Properties predicted by machine learning for known or invented materials:

With ML-r2SCAN, we obtain for HfAu4Zn3 in No. 123 a bulk modulus (K) of 140 GPa.
With ML-r2SCAN, we obtain for Sr26MnO27 in Fm-3m a bulk modulus (K) of 92 GPa.
With ML-r2SCAN, we obtain for MgIr2GaSi in No. 129 a bulk modulus (K) of 172 GPa.
Calculations on Ca4CuPd5 in No. 123 with ML-r2SCAN yield a bulk modulus (K) of 72 GPa.